Values estimated by a neural network for possibly hypothetical materials (not calculations)

[ML-r2SCAN with HSE06 band edges] NbRh/AlGaSb₂(001) (remark: this method failed a lab check): electron Schottky barrier = 0.52 eV
[ML-r2SCAN with HSE06 band edges] Nb3Pb on 4H-SiC(000-1) (remark: this method failed a lab check): electron Schottky barrier = 1.75 eV
[ML-r2SCAN with HSE06 band edges] Zr₂Ga/ZnO(0001̄) (remark: this method failed a lab check): electron Schottky barrier = -0.01 eV
[ML-r2SCAN with HSE06 band edges] PdGa₅/Ge(111) (remark: this method failed a lab check): electron Schottky barrier = 0.69 eV
[ML-r2SCAN with HSE06 band edges] CrB₂/GaP(110) (remark: this method failed a lab check): electron Schottky barrier = 1.11 eV
[ML-r2SCAN with HSE06 band edges] HfAl₃/AlGaN₂(0001) (remark: this method failed a lab check): electron Schottky barrier = 1.14 eV
[ML-r2SCAN with HSE06 band edges] WIr on AlSb(110) (remark: this method failed a lab check): electron Schottky barrier = 0.89 eV
[ML-r2SCAN with HSE06 band edges] NbH₂/InAlP₂(001) (remark: this method failed a lab check): electron Schottky barrier = 1.02 eV
[ML-r2SCAN with HSE06 band edges] ScIn₃/4H-SiC(0001) (remark: this method failed a lab check): electron Schottky barrier = 1.23 eV
[ML-r2SCAN with HSE06 band edges] PdGa₅/Si(001), with interfacial Sn (remark: this method failed a lab check): electron Schottky barrier = 0.57 eV
[ML-r2SCAN with HSE06 band edges] Ni₂Ge/Si(111) (remark: this method failed a lab check): electron Schottky barrier = 0.51 eV
[ML-r2SCAN with HSE06 band edges] Rh₂Sn/ZnO(0001) (remark: this method failed a lab check): electron Schottky barrier = -0.04 eV
[ML-r2SCAN with HSE06 band edges] LaPb3 on ZnO(0001) (remark: this method failed a lab check): electron Schottky barrier = -0.49 eV
[ML-r2SCAN with HSE06 band edges] Ni₂In₃/Si(110), with interfacial Sb (remark: this method failed a lab check): electron Schottky barrier = 0.40 eV
[ML-r2SCAN with HSE06 band edges] TiB/ZnTe(001) (remark: this method failed a lab check): electron Schottky barrier = 1.30 eV
[ML-r2SCAN with HSE06 band edges] NbPt₂/O-terminated diamond(111) (remark: this method failed a lab check): electron Schottky barrier = 3.74 eV
[ML-r2SCAN with HSE06 band edges] Pb/O-terminated diamond(110) (remark: this method failed a lab check): electron Schottky barrier = 3.70 eV
[ML-r2SCAN with HSE06 band edges] PdSb₂/β-Ga₂O₃(001) (remark: this method failed a lab check): electron Schottky barrier = 1.08 eV
[ML-r2SCAN with HSE06 band edges] Ta₃B₄/InAlAs₂(001) (remark: this method failed a lab check): electron Schottky barrier = 0.61 eV
[ML-r2SCAN with HSE06 band edges] WGe2 on InGaAs2(110) (remark: this method failed a lab check): electron Schottky barrier = -0.09 eV
[ML-r2SCAN with HSE06 band edges] Ta₃Au/Ge(110) (remark: this method failed a lab check): electron Schottky barrier = 0.53 eV
[ML-r2SCAN with HSE06 band edges] HfIr₃/β-Ga₂O₃(001) (remark: this method failed a lab check): electron Schottky barrier = 0.25 eV
[ML-r2SCAN with HSE06 band edges] CoSi₂/3C-SiC(110) (remark: this method failed a lab check): electron Schottky barrier = 0.55 eV
[ML-r2SCAN with HSE06 band edges] ZrZn/SiGe(110) (remark: this method failed a lab check): electron Schottky barrier = 0.53 eV